Estimates for ideal, clean interfaces

## HfH2(101) (I4/mmm)/Al2O3(01-12) (R-3c) interface
surrogate r2SCAN+rVV10 results
remark: this method failed a lab check: work of separation
work of separation: 1.2 J/m²

## K(110) (Im-3m)/Li2Se(110) (Fm-3m) interface
surrogate r2SCAN+rVV10 results
remark: this method failed a lab check: work of separation
work of separation: 0.4 J/m²

## VSi2(11−21) covered by Zn(0001)
surrogate r2SCAN+rVV10 results
remark: this method has passed no lab check, and failed one on pairs that react
work of separation: 1.8 J/m²

## Co2FeSi(110) (Fm-3m)/WC(10-10) (P-6m2) interface
surrogate r2SCAN+rVV10 results
work of separation: 4.2 J/m²

## CaTi2O4(001) (Cmcm)/ZnGeO3(0001) (R-3) interface
surrogate r2SCAN+rVV10 results
remark: this method failed a lab check: work of separation
work of separation: 2 J/m²

## Ta2C(0001) (P-3m1)/YOF(0001) (R-3m) interface
surrogate r2SCAN+rVV10 results
remark: this method failed a lab check: work of separation
work of separation: 0.7 J/m²

## ZrRh3(110) (Pm-3m)/FePt(001) (P4/mmm) interface
surrogate r2SCAN+rVV10 results
work of separation: 4.7 J/m²

## LaMg(100) (Pm-3m)/YGe(001) (Cmcm) interface
surrogate r2SCAN+rVV10 results
work of separation: 1.8 J/m²

## Pm-3m LaMg(110) on Pm-3m PrHg(110)
surrogate r2SCAN+rVV10 results
work of separation: 1.9 J/m²

## Ba2HfS4(001) (I4/mmm)/InSb(110) (F-43m) interface
surrogate r2SCAN+rVV10 results
work of separation: 0.4 J/m²

## NiSb(10-10) (P6_3/mmc)/AuZn(100) (Pm-3m) interface
surrogate r2SCAN+rVV10 results
work of separation: 1.7 J/m²

## Pnma CoB(210) on Pm-3m VRh3(110)
surrogate r2SCAN+rVV10 results
work of separation: 4.7 J/m²